Al12Fe3Co7Pt15 (Cmmm), neutral Fe vacancy, Fe-rich | ML-DFT-r2SCAN | E_f: 0.48 eV
ZnRu4O10 (P42/mnm), neutral vacant O site (Vac_O), in the oxygen-rich limit | ML-DFT-r2SCAN | E_f: 3.04 eV
IrB26N27 (Cm), neutral vacant N site (Vac_N), in the nitrogen-rich limit | ML-DFT-r2SCAN | E_f: 5.35 eV
C7H5AlCl2O2 (P-1), neutral vacant O site (Vac_O), in the oxygen-rich limit | ML-r2SCAN+rVV10 | E_f: 4.51 eV
Ti5C2N (R-3m), neutral vacant Ti site (Vac_Ti), in the titanium-rich limit | ML-DFT-r2SCAN | E_f: 4.20 eV
AgTbTe2 (R-3m), neutral vacant Te site (Vac_Te), in the tellurium-rich limit | ML-r2SCAN+rVV10 | E_f: 2.65 eV
Ta3C (R-3c), neutral vacant C site (Vac_C), in the carbon-rich limit | ML-DFT-r2SCAN | E_f: 2.65 eV
LiTi6Cu2Sb9 (P-4m2), neutral vacant Ti site (Vac_Ti), in the titanium-rich limit | ML-DFT-r2SCAN | E_f: 1.83 eV
CoCaO(PO4) (P21/c), neutral vacant O site (Vac_O), in the oxygen-rich limit | ML-r2SCAN+U | E_f: 2.15 eV
YbPd2V3 (P6/mmm), neutral vacant Pd site (Va_Pd), in the palladium-rich limit | ML-DFT-r2SCAN | E_f: 2.63 eV
Cu2BeSiS4 (Pc), neutral S vacancy, S-rich | ML-DFT-r2SCAN | E_f: 3.15 eV
Ba3Cr3O8 (C2/m), neutral vacant O site (Vac_O), in the oxygen-rich limit | ML-DFT-r2SCAN | E_f: 3.94 eV
Tl7InGa7RhS24 (P1), neutral vacant S site (Vac_S), in the sulfur-rich limit | ML-DFT-r2SCAN | E_f: 0.70 eV
ordered CdTe0.5S0.5 (P3m1), neutral vacant Cd site (Vac_Cd), in the cadmium-rich limit | ML-DFT-r2SCAN | E_f: 2.45 eV
NdOs4Bi12 (Im-3), neutral vacant Nd site (Vac_Nd), in the neodymium-rich limit | ML-DFT-r2SCAN | E_f: 3.13 eV
RbAg5F8 (C2/m), neutral vacant Rb site (Vac_Rb), in the rubidium-rich limit | ML-DFT-r2SCAN | E_f: 5.50 eV
ZGP (I-42d), neutral vacant P site (Vac_P), in the phosphorus-rich limit | ML-DFT-r2SCAN | E_f: 2.41 eV
ordered MgSe0.5Te0.5 (Pmc21), neutral vacant Se site (Vac_Se), in the selenium-rich limit | ML-r2SCAN+rVV10 | E_f: 4.43 eV
CsK3Cd2Sn2 (Pm), neutral vacant Sn site (Vac_Sn), in the tin-rich limit | ML-DFT-r2SCAN | E_f: 1.72 eV
Y5BiTe4 (I4/mmm), neutral Te vacancy, Te-rich | ML-DFT-r2SCAN | E_f: 3.65 eV
scandium(II) fluoride (P21/c), neutral vacant Sc site (Vac_Sc), in the scandium-rich limit | ML-r2SCAN+U | E_f: 1.70 eV
KSc2O2N (P-3m1), neutral vacant O site (Vac_O), in the oxygen-rich limit | ML-DFT-r2SCAN | E_f: 6.90 eV
NiPt8 (I4/mmm), neutral vacant Ni site (Vac_Ni), in the nickel-rich limit | ML-DFT-r2SCAN | E_f: 1.02 eV
Mg3IrO6 (R-3), neutral vacant Mg site (Vac_Mg), in the magnesium-rich limit | ML-DFT-r2SCAN | E_f: 7.90 eV